Estimates, from a fitted model

Example 2.3. DyCu0.92Ag0.08As2 has an ML-estimated hardness H of 2.25 GPa.

Example 2.3. Zn0.415Cu1.1Bi0.97Pd0.14Pt0.415S2.96 (P2_12_12_1, orthorhombic) has an ML-estimated hardness H of 1.53 GPa.

Example 2.3. ScGaSb (F-43m, cubic) has an ML-estimated hardness H of 4.88 GPa.